Estimates for ideal, clean interfaces

## TaMoN(001) (P4/nmm) on PbS(111) (Fm-3m)
surrogate r2SCAN+rVV10 results
remark: this method failed a lab check: work of separation
work of separation: 0.59 J/m²

## WC(10-10) (P-6m2) on NbRuSb(110) (F-43m)
surrogate r2SCAN+rVV10 results
remark: this method failed a lab check: work of separation
work of separation: 3.88 J/m²